Ho₄Nb₃NiSe₄ [I4/mmm], neutral V_Ho, Ho-rich by ML-r2SCAN meta-GGA -> defect formation energy 2.77 eV
ThSnO4 [P2/c], neutral O vacancy, O-rich by ML-HSE06 hybrid DFT -> defect formation energy 4.34 eV